Crystal; Space group; System; Functional; Remark; Defect formation energy at mid-gap [eV]
NaPO3; P-1; F on O's site, in the growth that favours it most; ML-r2SCAN with HSE06 band edges; further charges may be stable; 1.01
AgZnInSe3; Cm; N on Se's site, in the growth that favours it most; ML-r2SCAN+rVV10 with HSE06 band edges; further charges may be stable; 2.87